These calculated values have been blurred a little, so none is exact

polar orthorhombic HfO2, nearest-neighbor pair of Si replacing a Hf atom and a Si_Hf substitution by approximate HSE06 => binding energy (positive if they attract) (Si_Hf(0) + Si_Hf(+1) → Si_Hf–Si_Hf(+1)) 1.1 eV
alpha-quartz SiO2, K interstitial beside a B_Si substitution by approximate HSE06 => neutral binding energy 6.52 eV
α-Al2O3 (R-3c), H at an interstitial site as a nearest neighbour of the O_i defect by approximate HSE06 => reaction energy gain for H_i(+1) + O_i(0) → H_i–O_i(+1) 0.53 eV
monoclinic ZrO2 (P21/c), nearest-neighbour configuration of the Mg-on-Zr substitution and the La-on-Zr substitution by approximate HSE06 (remark: the host may rearrange around La_Zr–Mg_Zr(+1); a lower state of La_Zr–Mg_Zr(+1) may be missing; the host may rearrange around Mg_Zr(+1)) => energy lowering upon pairing, La_Zr(0) + Mg_Zr(+1) → La_Zr–Mg_Zr(+1) 1 eV
wurtzite AlN (P63mc), Ge on Al's site next to interstitial H by approximate HSE06 => binding energy of the +2 complex -0.54 eV
rhombohedral LaAlO3, nearest-neighbour pair of F occupying one O site and N on the O sublattice by approximate HSE06 (remark: the host may rearrange around F_O–N_O(+3)) => thermodynamic +4/+3 level above the valence band 1.21 eV
wurtzite GaN (P63mc), C on N's site next to Ca on Ga's site by approximate HSE06 => -1/-2 thermodynamic level (from VBM) 3.4 eV
β-Ga2O3, As atom at an interstitial site [+5] by approximate r2SCAN (remark: r2SCAN's barrier changed by +0.31 eV from the smaller supercell to the larger, so it may not be converged in the cell's size; In r2SCAN a form with the displaced host atom further from the guest, or the host further rearranged, lies up to 0.4 eV below the lowest compact form) => rate-limiting migration barrier (along [0 0 1]) 1.64 eV
silicon, Au_Si-C_i complex by approximate HSE06 (remark: Au_Si–C_i(+1) can rearrange into a lower defect; Au_Si–C_i can rearrange into a lower defect) => reaction energy gain for Au_Si(0) + C_i(+1) → Au_Si–C_i(+1) 1.17 eV
SiGe, ordered as zinc blende (the real alloy is random), 0 state of the He interstitial by approximate r2SCAN => migration barrier (in all three dimensions) 0.34 eV
4H-SiC, Mg on Si's site next to Si on C's site by approximate HSE06 (remark: Mg_Si–Si_C(+4) may not be converged) => binding energy at E_F = the valence band's top 4.96 eV
InGaZnO4 (P2/m), Al_Ga-V_In pair, an ordered alloy by approximate HSE06 (remark: the host may rearrange around Al_Ga–v_In(0); Al_Ga–v_In can rearrange into a lower defect; the host may rearrange around v_In(0)) => binding energy (positive if they attract) (between neutral defects) 0.11 eV